Estimates, from a fitted model

Each compound, then its ML-estimated volume per atom [Å³]
Ba3CaPt4O12: 14.0
Rb3Cr3Sb7: 31
MgP2Se6: 26
RbSrBO3: 15.8
Zn2S3O3F14: 13.6